Machine-learning estimates, not calculations

When a Cd–Cu defect pair (Cd_Hf–Cuᵢ) in baddeleyite-type HfO₂ is calculated with ML-predicted HSE, the binding energy (positive if they attract) (between neutral defects) is 6.76 eV.